# Neural-network predictions for known or invented materials

ML-r²SCAN gives NiB on 6H-SiC(0001) an interface energy of 1.45 J/m².

ML-r²SCAN gives Cl and K on each other's sites in K6OCl4 (R-3c) (charge: 0) an energy to exchange two nearby atoms of 2.71 eV.

ML-r²SCAN predicts that LiRh(SeO4)2 (C2/m) has a hole mass of 3.5 m_e.

ML-HSE predicts that La1 O19 Sb7 (#7) has an estimated band gap of 2.91 eV.

ML-r2SCAN+rVV10 predicts that bilayer Sb2Se3 (remark: this method failed a lab check) has a work of separation of 0.302 J/m².

ML-r2SCAN+rVV10 with HSE06 band edges gives the C49 ZrSi2(010)/chalcopyrite-type CuPN2(110) contact (remark: this method failed a lab check) an electron barrier of 1.92 eV.

ML-r²SCAN gives CdSe(000-1) with a TiSe overlayer an interface energy of 0.06 J/m².

ML-RPBE predicts that tetragonal Zr2Cu (101) has an adsorption energy of C by RPBE of 0.51 eV.

ML-DD-r2SCANH with spin-orbit coupling gives Be9C3N2 (P2/m) an estimated band gap of 2.59 eV.

ML-r2SCAN+rVV10 predicts that C15H14O4S (P-1) has an electron effective mass of 7.9 electron masses.

ML-r2SCAN+rVV10 predicts that a Pd(001)/B-ended ZrB2(0001) stack (remark: this method failed a lab check) has a work of separation of 4.92 J/m².

ML-r²SCAN gives a dilute Al impurity in ruthenium metal (#194) a heat of solution from its element of -0.64 eV.